Estimates, from a fitted model

Columns: ML-estimated room-temperature thermal conductivity [W/(m K)]; ML-estimated highest phonon frequency [THz]
NbFe3O7 3.95 25
TlPO2 2.07 29
rhombohedral Ni3Sn2O2 (space group R-3m, #166) 23.1 14
Sr6Er2Ti4O17 2.42 24
Cs2TaLiSe4 0.67 12
Mn0.97Fe0.02Mg0.001Li0.004CO3 4.60 43
Ba0.16Sr0.84H2 2.78 34
Cu3NbS3.5Se0.5 2.84 13
monoclinic Ba4DyB3O10 (space group Cm, #8) 1.52 39
RbAg5O3 0.89 17
Lu3Bi5O12 1.58 20
K0.2352Cu0.1848Bi2Se3 0.54 5.6
cubic Hf3Ni3Sn4 (space group I-43d, #220) 5.3 7.3
Cl0.8I0.2F3 0.88 23
Sc3H2Br11 1.36 33
La2.54Ca0.46Te4 0.78 5.2
BaBe2Sb3Ag3 1.79 12
Na3TeCl7 0.61 9.1
Pd0.9Ru0.1 44.4 6.4
CsBiGeSe4 0.443 8.6
RbHo(GeO3)2 2.48 27
CuCr0.6Sn1.4S4 1.09 11
Mg0.05Fe0.95O 4.99 14
Rh2Te 12.5 7.4